| compound | method | remark | static relative permittivity ε<sub>r</sub> |
|---|---|---|---|
| non-crystalline Ga<sub>21.7</sub>Sn<sub>10.3</sub>Zn<sub>7.5</sub>O<sub>60.6</sub> | ML-r²SCAN | a learned potential made the glass | 12.9 |
| amorphous Si91Co9 oxide | ML-r²SCAN | a learned potential made the glass | 4.05 |
| amorphous Cu75B25 oxide | ML-r²SCAN | a learned potential made the glass | 10.8 |
| amorphous Ca76Si18Al6 oxide | ML-r²SCAN | a learned potential made the glass | 11.9 |
| amorphous Al55Ta28In17 oxide | ML-r²SCAN | a learned potential made the glass | 12.5 |
| amorphous Te51Ba32Mg17 oxide | ML-r²SCAN | a learned potential made the glass | 13.4 |
| non-crystalline B<sub>25.3</sub>Ca<sub>18.3</sub>O<sub>56.3</sub> | ML-r²SCAN | a learned potential made the glass | 8.4 |
| non-crystalline Si–B–La–O–N (25.9 at.% Si, 12.9 at.% B, 2.9 at.% La, 23.9 at.% O and 34.4 at.% N) | ML-r²SCAN | a learned potential made the glass | 7.42 |